Neural-network predictions (not simulated directly)

ML-r²SCAN+rVV10 gives ZrGe10H16Br2N16 in P3 an electron density of states mass of 1.30 m_e.
ML-r2SCAN predicts that ErCu3O2(SeO3)2Br in P-1 has an electron density of states mass of 6.2 m_e.
ML-r²SCAN+U+rVV10 predicts that Cs2WI2Br4 in I4/mmm has an electron density of states mass of 2.8 m_e.
ML-r²SCAN+rVV10 gives Rb2KAlBr6 in P-3m1 an electron density of states mass of 0.40 m_e.
ML-r2SCAN predicts that Li2BrF in P4/nmm has an electron density of states mass of 0.48 m_e.
ML-r2SCAN predicts that LaP3O9 in C222_1 has an electron density of states mass of 23.1 m_e.
ML-r²SCAN+rVV10 gives La2NBr2F in Ibam an electron density of states mass of 0.69 m_e.
ML-r²SCAN+U gives Al3O2F6 in P-1 an electron density of states mass of 9.5 m_e.